Surrogate-model predictions

CaF2 (space group Fm-3m), F-on-Ca antisite defect adjacent to an interstitial Cu atom (F_Ca–Cu_i) by estimated DFT-HSE06 => association energy (> 0 is attractive) for neutral pair from neutral constituents 6.01 eV
monoclinic ZrO2 (space group P21/c), N on O's site next to interstitial Ni by ML-DFT-HSE06 => association energy (> 0 is attractive) for N_O′ + Ni_i• -> (N_O–Ni_i)× 0.64 eV
C-type Sc2O3, Sn-on-Sc substitution adjacent to an interstitial K atom (Sn_Sc–K_i) by surrogate DFT-HSE06 => association energy (> 0 is attractive) for Sn_Sc′ + K_i× -> (Sn_Sc–K_i)′ 0.46 eV
wurtzite GaN (space group P63mc), Cl on N's site next to Fe on Ga's site by estimated DFT-HSE06 => association energy (> 0 is attractive) for neutral pair from neutral constituents 1.81 eV
diamond cubic Si (space group Fd-3m), Te on Si's site next to interstitial Li by surrogate DFT-HSE06 => association energy (> 0 is attractive) for Te_Si•• + Li_i• -> (Te_Si–Li_i)••• -0.74 eV
bixbyite In2O3, interstitial F atom adjacent to an interstitial N atom (F_i–N_i) by estimated DFT-HSE06 => association energy (> 0 is attractive) for neutral pair from neutral constituents 1.84 eV
monoclinic HfO2 (space group P21/c), interstitial Be atom adjacent to an interstitial K atom (Be_i–K_i) by ML-estimated DFT-HSE06 => association energy (> 0 is attractive) for Fermi level at the host's own trapped hole's level -0.24 eV
HfZrO4 (space group Pc), B on Zr's site next to O on Zr's site, an ordered alloy by ML-estimated DFT-HSE06 => association energy (> 0 is attractive) for B_Zr′ + O_Zr× -> (B_Zr–O_Zr)′ 0.95 eV
zinc-blende GaP (space group F-43m), Cl on P's site next to W on Ga's site by ML-estimated DFT-HSE06 => association energy (> 0 is attractive) for Cl_P× + W_Ga′ -> (Cl_P–W_Ga)′ 1.04 eV
beta-Ga2O3 (space group C2/m), In-on-Ga substitution adjacent to an interstitial Cl atom (In_Ga–Cl_i) by surrogate DFT-HSE06 => association energy (> 0 is attractive) for In_Ga× + Cl_i• -> (In_Ga–Cl_i)• 0.07 eV
cubic BAs (space group F-43m), Zr-on-B substitution adjacent to an interstitial C atom (Zr_B–C_i) by estimated DFT-HSE06 => association energy (> 0 is attractive) for E_F at midgap 0.53 eV
Ge, As on a lattice site adjacent to Te on a lattice site (As_Ge–Te_Ge) by ML-predicted DFT-HSE06 => association energy (> 0 is attractive) for As_Ge• + Te_Ge•• + 2 e⁻ -> (As_Ge–Te_Ge)• 0.29 eV
alpha-quartz SiO2, interstitial Cr atom adjacent to an O interstitial (Cr_i–O_i) by ML-estimated DFT-HSE06 => association energy (> 0 is attractive) for E_F at midgap 3.25 eV
quartz-type GeO2, Sc-on-Ge substitution adjacent to an interstitial Na atom (Sc_Ge–Na_i) by estimated DFT-HSE06 => association energy (> 0 is attractive) for Sc_Ge′ + Na_i• -> (Sc_Ge–Na_i)× 1.08 eV
ceria (CeO2) (space group Fm-3m), N on O's site next to interstitial Ni by estimated DFT-HSE06 => association energy (> 0 is attractive) for neutral pair from neutral constituents 1.6 eV
4H-SiC (space group P63mc), Ge-on-Si substitution adjacent to an interstitial Na atom (Ge_Si–Na_i) by ML-predicted DFT-HSE06 => association energy (> 0 is attractive) for Ge_Si× + Na_i• -> (Ge_Si–Na_i)• 0.09 eV
diamond (C), Cl on a lattice site adjacent to Cl on a lattice site (Cl_C–Cl_C) by ML-DFT-HSE06 => association energy (> 0 is attractive) for Cl_C× + Cl_C× -> (Cl_C–Cl_C)× 4.71 eV
wurtzite ZnO (space group P63mc), Y on Zn's site next to interstitial C by surrogate DFT-HSE06 => association energy (> 0 is attractive) for Y_Zn• + C_i× -> (Y_Zn–C_i)• 0.28 eV
β-Si3N4, Sr-on-Si substitution adjacent to an interstitial Mn atom (Sr_Si–Mn_i) by ML-estimated DFT-HSE06 => association energy (> 0 is attractive) for Sr_Si× + Mn_i•• -> (Sr_Si–Mn_i)•• 2.12 eV
2H-WSe2 (space group P63/mmc), Ba on W's site next to Te on Se's site by ML-estimated DFT-HSE06 => association energy (> 0 is attractive) for Ba_W• + Te_Se× -> (Ba_W–Te_Se)• 0.36 eV
tetragonal SnO, Cu-on-Sn substitution adjacent to a Sc-on-Sn substitution (Cu_Sn–Sc_Sn) by ML-predicted DFT-HSE06 => association energy (> 0 is attractive) for Cu_Sn′ + Sc_Sn• -> (Cu_Sn–Sc_Sn)× 0.36 eV
2H-MoS2 (space group P63/mmc), Br on S's site next to Se on S's site by surrogate DFT-HSE06 => association energy (> 0 is attractive) for E_F at midgap -0.05 eV
zinc-blende InP (space group F-43m), As on In's site next to interstitial N by ML-predicted DFT-HSE06 => association energy (> 0 is attractive) for As_In× + N_i× -> (As_In–N_i)× 1.08 eV
tetragonal SrTiO3 (space group I4/mcm), As on O's site next to Y on Sr's site by ML-predicted DFT-HSE06 => association energy (> 0 is attractive) for As_O′ + Y_Sr• -> (As_O–Y_Sr)× 0.1 eV
InGaZnO4 (space group P2/m), In-on-Ga antisite defect adjacent to an interstitial Be atom (In_Ga–Be_i), ordered arrangement of the alloy atoms by ML-predicted DFT-HSE06 => association energy (> 0 is attractive) for In_Ga× + Be_i•• -> (In_Ga–Be_i)•• -0.05 eV
alpha-Al2O3, interstitial Be atom adjacent to an interstitial Li atom (Be_i–Li_i) by ML-DFT-HSE06 => association energy (> 0 is attractive) for E_F at the CBM 0.95 eV
wurtzite AlN (space group P63mc), Cd on Al's site next to Si on N's site by surrogate DFT-HSE06 => association energy (> 0 is attractive) for E_F at the CBM -0.35 eV
2H-WS2, Ca-on-W substitution adjacent to a F-on-S substitution (Ca_W–F_S) by estimated DFT-HSE06 => association energy (> 0 is attractive) for Ca_W′′ + F_S• -> (Ca_W–F_S)′ 2.31 eV
h-BN (space group P63/mmc), In on B's site next to interstitial Ni by ML-DFT-HSE06 => association energy (> 0 is attractive) for In_B× + Ni_i• -> (In_B–Ni_i)• 0.89 eV
rhombohedral LaAlO3, Si-on-O substitution adjacent to a Ti-on-Al substitution (Si_O–Ti_Al) by ML-estimated DFT-HSE06 => association energy (> 0 is attractive) for Si_O•••• + Ti_Al• -> (Si_O–Ti_Al)••••• -0.28 eV
hafnon (HfSiO4), Na-on-Hf substitution adjacent to an interstitial C atom (Na_Hf–C_i) by estimated DFT-HSE06 => association energy (> 0 is attractive) for E_F at midgap 2.79 eV
rutile TiO2 (space group P42/mnm), C-on-O substitution adjacent to a Ge-on-Ti substitution (C_O–Ge_Ti) by ML-estimated DFT-HSE06 => association energy (> 0 is attractive) for C_O•• + Ge_Ti× -> (C_O–Ge_Ti)•• 0.55 eV